Predictions of a model fitted to DFT for real and hypothetical materials (not simulated directly)

Compound  Space group  Case  Functional  Remark  (-1/0) thermodynamic transition level below the conduction band edge [eV]
Pd2SiSe4  I4/m, No. 87  carbon incorporated on the selenium sublattice  ML-r2SCAN+rVV10 with HSE06 band edges  further charges may be stable  0.70
NRb4CsF2  Pnma, No. 62  interstitial fluorine  ML-r2SCAN with HSE06 band edges  further charges may be stable  0.98
ordered Hg0.5Cd0.5Te  P-4m2, No. 115  lithium incorporated on the mercury sublattice  ML-HSE06  further charges may be stable  0.68
AlSi2Te3  C2/m, No. 12  nitrogen incorporated on the tellurium sublattice  ML-r2SCAN+rVV10 with HSE06 band edges  further charges may be stable  1.28